Surrogate-model predictions

compound	theory	remark	ideal work of separation [J m-2]
TiO2(101) (I41/amd) with an Ag2BaSnS4(010) overlayer	ML-predicted r²SCAN+rVV10	-	0.33
Pbcn W2C(101) on Cmcm Pd3S(110)	ML-predicted r²SCAN+rVV10	-	4.28
SiO2(001) (P43212) with a Pb(100) overlayer	ML-predicted r²SCAN+rVV10	this method failed a lab check: work of separation	1.28
P63/mmc Dy(10-10) on Pnnm CrB4(101)	ML-predicted r²SCAN+rVV10	-	3.73
cubic CdSe(110) with a GaO2H(100) overlayer	ML-predicted r²SCAN+rVV10	-	0.56
TaIrTe4(001) with a Sb(01-15) overlayer	ML-predicted r²SCAN+rVV10	-	0.26
CaHBr(001) with a KAuO2(010) overlayer	ML-predicted r²SCAN+rVV10	-	0.11
Hf(0001) with a Co2B(211) overlayer	ML-predicted r²SCAN+rVV10	-	5.14
SiS2(010) with a Cu2ZnSnS4(100) overlayer	ML-predicted r²SCAN+rVV10	-	0.21
TiB(101) with a TiAl(110) overlayer	ML-predicted r²SCAN+rVV10	-	3.86
cubic C(111) with a TmIn3(111) overlayer	ML-predicted r²SCAN+rVV10	this method failed a lab check: work of separation	3.95
RbNdS2(10-14) with a V2GaC(0001) overlayer	ML-predicted r²SCAN+rVV10	this method failed a lab check: work of separation	1.52
CuZn(110) on YB-ended YB2(11−21) (aluminium diboride structure)	ML-predicted r²SCAN+rVV10	this method has passed no lab check, and failed one on pairs that react	2.63
Ni(111) with a Co2Al9(001) overlayer	ML-predicted r²SCAN+rVV10	-	4.15
Pd3Sn(100) with a PdAs2(100) overlayer	ML-predicted r²SCAN+rVV10	-	2.68
In(101)–RhSi(001) (FeSi type) interface	ML-predicted r²SCAN+rVV10	this method has passed no lab check, and failed one on pairs that react	1.73
Fdd2 Y3Ge5(001) on P63/mmc Zn(0001)	ML-predicted r²SCAN+rVV10	-	1.31
SrHfO3(001) with a CdSnP2(110) overlayer	ML-predicted r²SCAN+rVV10	-	1.17
ScNiBi(110) with a CsAu(110) overlayer	ML-predicted r²SCAN+rVV10	-	1.22
Sr(001)–MgF2(110) (rutile type) interface	ML-predicted r²SCAN+rVV10	this method failed a lab check: a work of adhesion's change between two substrates	0.49
BaNb2O6(010) with a BaF2(110) overlayer	ML-predicted r²SCAN+rVV10	-	0.52
ScRh3(100) with a SrPd5(10-10) overlayer	ML-predicted r²SCAN+rVV10	-	3.67
Fm-3m Yb(100) on Pm-3m MgAg(110)	ML-predicted r²SCAN+rVV10	-	1.73
I-42d CuInS2(110) on F-43m SiGe(110)	ML-predicted r²SCAN+rVV10	-	2
Cr3Si(111) with a TiSe2(0001) overlayer	ML-predicted r²SCAN+rVV10	-	2.4
AlP(110) with a HoTl(100) overlayer	ML-predicted r²SCAN+rVV10	this method failed a lab check: work of separation	2.07
Ge(110) with a HfRu(111) overlayer	ML-predicted r²SCAN+rVV10	this method failed a lab check: work of separation	3.77
MoP2(010) with a CaAg(111) overlayer	ML-predicted r²SCAN+rVV10	-	1.79
PdAs2(111) with a HfB2(0001) overlayer	ML-predicted r²SCAN+rVV10	-	3.82
FeB(001) with a ScB12(111) overlayer	ML-predicted r²SCAN+rVV10	-	4.97
ZrAl3(101) with a MnPt(001) overlayer	ML-predicted r²SCAN+rVV10	-	3.45
Cu3Au(100) with a FeAl3Si2(001) overlayer	ML-predicted r²SCAN+rVV10	-	3.42